About these data: all values are estimated by a machine-learned model of the named method and are neither calculated nor measured. Some random noise has been added.

In surrogate DFT-HSE06, the pairing energy (positive means attraction) for neutral pair from neutral constituents associated with Sc on Ga's site next to interstitial Cr in wurtzite GaN (P63mc) is 0.8 eV.
The surrogate DFT-HSE06 result for the pairing energy (neutral pair from neutral constituents, isolated defects minus complex) of the Mn_{i}-H_{O} complex in rhombohedral LaAlO3 is 3.7 eV.
Note that the surrogate DFT-HSE06 pairing energy for neutral pair from neutral constituents (energy released on pairing) for a $\mathrm{Pt_{i}}$-$\mathrm{Ni_{N}}$ pair in N$_2$OSi$_2$ (Cmc2$_1$) is 5.3 eV.
Estimated complex binding energy (positive = bound) for neutral pair from neutral constituents for a calcium vacancy defect next to zinc incorporated on the calcium sublattice in CaF₂ (Fm3̄m, cubic) (surrogate DFT-HSE06): about 0.65 eV.
Modelling the nearest-neighbour configuration of hafnium substituting for Te and one palladium atom adsorbed on the sheet in 1L MoTe₂ with surrogate DFT-HSE06, one finds that the association energy (energy released on pairing, with all species neutral) is 2.11 eV.
For a system consisting of a substitutional H impurity at the As site paired with Au at an interstitial site in zincblende GaAs, the surrogate DFT-HSE06 pair binding energy (neutral defects, positive means attraction) is 3.0 eV.
In surrogate DFT-HSE06, the Eb for neutral defects (positive = bound) associated with the (Cl_i–Bi_P) defect complex in gallium phosphide (GaP) is 0.4 eV.
The predicted binding energy of the complex for neutral pair from neutral constituents (positive = bound) for a selenium–tungsten defect pair (Se(O)–W(i)) in Si2N2O (disilicon dinitride oxide) (Cmc21, No. 36), using surrogate DFT-HSE06, is 0.6 eV.
The short answer is that the surrogate DFT-HSE06 pair binding energy (neutral defects, positive means attraction) for a Te_S-Sr_Mo pair in 2H-MoS2 (P63/mmc) is about 0.11 eV.
The surrogate DFT-HSE06 data give the binding energy (positive if they attract) (between neutral defects) for a vacancy–Ni defect pair (VHf–NiHf) in o-HfO₂ (Pca2₁, #29) as about 0.5 eV.
Going by surrogate DFT-HSE06, the binding energy (neutral defects, energy cost of separating the pair) for interstitial Fe next to interstitial Na in rutile TiO2 (P42/mnm) should be about 0.9 eV.
Method: surrogate DFT-HSE06; property: association energy (neutral pair from neutral constituents, positive = bound); structure: the (Pdᵢ + Vac(C)) complex in 3C-SiC (F4̄3m, #216); value: about 6.00 eV.
Going by surrogate DFT-HSE06, the pairing energy for neutral pair from neutral constituents (> 0 is attractive) for a barium–magnesium defect pair (Ba_Ga–Mg_In) in IGZO (P2/m, modeled as an ordered alloy) should be 0.4 eV.
Checked the surrogate DFT-HSE06 binding energy (separated minus paired, all defects neutral) for the nearest-neighbour configuration of substitutional tellurium on the Se site and one gold atom adsorbed on the sheet in 1L MoSe₂ and got 0.4 eV.
Property: E_bind for neutral defects (energy cost of separating the pair); system: the (Cu_Sn + V_O) complex in tetragonal stannous oxide; surrogate DFT-HSE06 value: 1.9 eV.
With exchange and correlation described by surrogate DFT-HSE06, the binding energy (positive if they attract) (between neutral defects) for the (La_Cu + Te_O) complex in cuprite cuprous oxide is about -0.47 eV.
The value we adopt for the surrogate DFT-HSE06 pairing energy (neutral defects, positive means attraction) of a strontium-on-zinc substitution complexed with an interstitial manganese atom (Sr_Zn–Mn_i) in ZnTe is about 0.70 eV.
